Approximate values from a learned model for materials that may not exist (not simulated directly).

When amorphous Si34B11C21H34 at 1.835 g/cm³ is calculated with ML-r2SCAN+rVV10 (remark: a learned potential made the glass), the bond length averaged over all bonds is 1.947 Å. When glassy Ti0.78Pb0.22O1.78 is calculated with ML-r2SCAN+rVV10 (remark: a learned potential made the glass), the bond length averaged over all bonds is 2.099 Å. We ran ML-r2SCAN+rVV10 on glassy Hf0.55Mg0.45O1.55 (remark: a learned potential made the glass) and found that its bond length averaged over all bonds is 2.074 Å. We ran ML-r2SCAN+rVV10 on glassy As54Sb16Sn19Te11 (remark: a learned potential made the glass) and found that its bond length averaged over all bonds is 2.710 Å. We ran ML-r²SCAN on melt-quenched amorphous Cu16Ni16Zr68 (remark: a learned potential made the glass) and found that its bond length averaged over all bonds is 3.018 Å. When glassy Se27Si21Te52 is calculated with ML-r2SCAN+rVV10 (remark: a learned potential made the glass), the bond length averaged over all bonds is 2.515 Å. When glassy As38Ge17S34Se11 is calculated with ML-r2SCAN+rVV10 (remark: a learned potential made the glass), the bond length averaged over all bonds is 2.358 Å. We ran ML-r2SCAN+rVV10 on amorphous Zr51Cu28Si21 oxide (remark: a learned potential made the glass) and found that its bond length averaged over all bonds is 2.044 Å. We ran ML-r2SCAN+rVV10 on glassy Hf0.64Al0.26Ca0.1O1.77 (remark: a learned potential made the glass) and found that its bond length averaged over all bonds is 2.079 Å. When glassy H35Y65 (ρ = 1.910 g/cm³) is calculated with ML-r2SCAN+rVV10 (remark: a learned potential made the glass), the bond length averaged over all bonds is 2.773 Å. When glassy W0.36Si0.34In0.3O2.21 is calculated with ML-r2SCAN+rVV10 (remark: a learned potential made the glass), the bond length averaged over all bonds is 1.883 Å. When glassy Al0.59Ga0.35Zr0.06O1.53 is calculated with ML-r2SCAN+rVV10 (remark: a learned potential made the glass), the bond length averaged over all bonds is 1.862 Å. When glassy Y0.83Si0.17OxNy (N/(N+O) = 0.12) is calculated with ML-r2SCAN+rVV10 (remark: a learned potential made the glass), the bond length averaged over all bonds is 2.231 Å. We ran ML-r2SCAN+rVV10 on amorphous Zr44As33Sr23 oxide (remark: a learned potential made the glass) and found that its bond length averaged over all bonds is 2.176 Å. When amorphous Si74Ta16Al10 oxynitride with 25% N is calculated with ML-r2SCAN+rVV10 (remark: a learned potential made the glass), the bond length averaged over all bonds is 1.745 Å. We ran ML-r2SCAN+rVV10 on glassy Ga28Se61Zr11 (remark: a learned potential made the glass) and found that its bond length averaged over all bonds is 2.477 Å. We ran ML-r2SCAN+rVV10 on glassy Al23H6N54Nb17 (ρ = 2.848 g/cm³) (remark: a learned potential made the glass) and found that its bond length averaged over all bonds is 1.809 Å. When amorphous Nb83B13Au4 is calculated with ML-r²SCAN (remark: a learned potential made the glass), the bond length averaged over all bonds is 2.919 Å. We ran ML-r2SCAN+rVV10 on glassy B36H18Pt46 (ρ = 2.019 g/cm³) (remark: a learned potential made the glass) and found that its bond length averaged over all bonds is 2.097 Å. When glassy Si0.72Ca0.28OxNy (N/(N+O) = 0.18) is calculated with ML-r2SCAN+rVV10 (remark: a learned potential made the glass), the bond length averaged over all bonds is 1.936 Å. We ran ML-r2SCAN+rVV10 on glassy Sn0.67Ge0.21In0.12O1.94 (remark: a learned potential made the glass) and found that its bond length averaged over all bonds is 2.035 Å. We ran ML-r2SCAN+rVV10 on amorphous Hf57La30Co13 oxide (remark: a learned potential made the glass) and found that its bond length averaged over all bonds is 2.239 Å. We ran ML-r2SCAN+rVV10 on glassy Hf0.62B0.34Zr0.04O1.83 (remark: a learned potential made the glass) and found that its bond length averaged over all bonds is 1.971 Å. We ran ML-r2SCAN+rVV10 on glassy Si0.77Zr0.11Ge0.08Lu0.04O1.98 (remark: a learned potential made the glass) and found that its bond length averaged over all bonds is 1.718 Å.